Machine-learning estimates, not calculations

Task: estimate the surrogate HSE06 result for Na replacing a Mg atom next to a Cr_i interstitial in rock-salt MgO (remark: shallow levels aren't counted).
Answer: position of the 0/-1 level above the VBM 5.53 eV

Q: What does ML-HSE06 give for a single Mo atom replacing Zr and Zr on the O sublattice side by side in monoclinic ZrO2 (remark: shallow levels aren't counted)?
A: The location of ε(-1/-2) above the valence band edge is 4.7 eV.

Task: estimate the surrogate HSE06 result for Ba on Cd's site next to interstitial Cr in zinc-blende CdTe (remark: shallow levels aren't counted).
Answer: +1/0 level relative to the VBM 0.98 eV

Q: What does estimated HSE06 give for interstitial Mn beside In substituting for Hf in monoclinic HfO2 in P21/c (remark: shallow levels aren't counted)?
A: The ε(+1/0) referenced to the valence band edge is 3.05 eV.

Q: What does estimated HSE06 give for the B_Si-Re_Si pair in α-quartz SiO2 (remark: shallow levels aren't counted)?
A: The transition level above valence band (+2/+1) is 1.52 eV.

Task: estimate the ML-predicted HSE06 result for F on the C site paired with a P_C substitution in C in Fd-3m (remark: shallow levels aren't counted).
Answer: transition level above valence band (0/-1) 2.9 eV

Q: What does estimated HSE06 give for a niobium atom occupying a boron site next to a Mn_i interstitial in bulk hexagonal BN (remark: shallow levels aren't counted)?
A: The transition level for +2/+1 relative to the VBM is 1.66 eV.

Task: estimate the surrogate HSE06 result for the first-neighbour pair formed by an extra Cu atom between lattice sites and one Zr atom in place of a host Al atom in α-Al2O3 (remark: shallow levels aren't counted).
Answer: thermodynamic charge transition level (0/-1) from the valence band 7.24 eV

Q: What does ML-estimated HSE06 give for an extra, interstitial K atom beside Ta replacing an Al atom in wurtzite AlN (remark: shallow levels aren't counted)?
A: The +2/+1 level, VBM-referenced is 3.64 eV.

Task: estimate the ML-HSE06 result for N at a site normally held by Si adjacent to substitutional Mg on the Si site in 4H-SiC (remark: shallow levels aren't counted).
Answer: -1/-2 ionization level above the VBM 2.96 eV

Q: What does ML-estimated HSE06 give for one C atom in place of a host Ga atom paired with one Cl atom in an interstitial position at nearest-neighbour distance in wurtzite GaN in P63mc (remark: shallow levels aren't counted)?
A: The transition level for +2/+1 relative to the VBM is 1.66 eV.

Task: estimate the surrogate HSE06 result for Fe substituting for Si next to a Ti_Si substitution in orthorhombic Si2N2O (remark: shallow levels aren't counted).
Answer: (0/-1) level measured from the valence band maximum 1.25 eV

Q: What does ML-HSE06 give for the Cd_In-Zn_In complex in bixbyite In2O3 (remark: shallow levels aren't counted)?
A: The transition level above valence band (+1/0) is 0.56 eV.

Task: estimate the ML-HSE06 result for the C_O-Mg_La complex in hexagonal La2O3 (remark: shallow levels aren't counted).
Answer: E(-2/-3) − E_VBM 3.88 eV

Q: What does ML-HSE06 give for a complex of the Al_Si substitutional defect and an extra Fe atom between lattice sites at nearest-neighbour separation in beta-Si3N4 in P63/m (remark: shallow levels aren't counted)?
A: The energy of the +2/+1 transition above the valence band top is 0.6 eV.

Task: estimate the estimated HSE06 result for Y occupying one W site as a nearest neighbour of one O atom in place of a host S atom in 2H-WS2 (remark: shallow levels aren't counted).
Answer: thermodynamic charge transition level (-1/-2) from the valence band 0.83 eV